Surrogate-model predictions

Task: estimate the ML-estimated r2SCAN+rVV10 result for a film of CuInS2(110) [I-42d] on CuGaSe2(110) [I-42d].
Answer: work of separation W_sep 1.24 J m-2

Q: What does ML-estimated r2SCAN+rVV10 give for P63/mmc Zn(0001) on P4/mcc NbTe4(111)?
A: The work of separation W_sep is 0.61 J m-2.